Estimates for ideal, clean interfaces

wurtzite-structured GaN(11−20) with a Ta(110) overlayer by ML-estimated r²SCAN+rVV10 (remark: this method failed its lab check) → interfacial cleavage energy 3.2 J/m^2
Fd-3m LiZn(111)/P-6m2 ZrTe(11-20) interface by ML-estimated r²SCAN+rVV10 → work of separation (WoS) 1.2 J/m^2